# A fitted model's guesses for known or invented materials

At the ML-r2SCAN level, a neutral iron vacancy in Th$_2$FeC$_2$ (I4/mmm) (μ_Fe at the Fe-rich limit) shows a formation energy of 1.75 eV. At the ML-PBEsol level, a neutral hafnium vacancy in Hf$_2$Sb (P4/nmm) (μ_Hf at the Hf-rich limit) shows a formation energy of 1.14 eV. At the ML-r2SCAN level, a neutral nitrogen vacancy in Ti$_{25}$Mo$_5$N$_{29}$ (P4) (μ_N at the N-rich limit) shows a formation energy of 0.63 eV. According to ML-r2SCAN, a neutral phosphorus vacancy in Si$_{31}$GeMoP$_3$Ru$_4$ (P-42m) (μ_P at the P-rich limit) has a formation energy of 2.40 eV.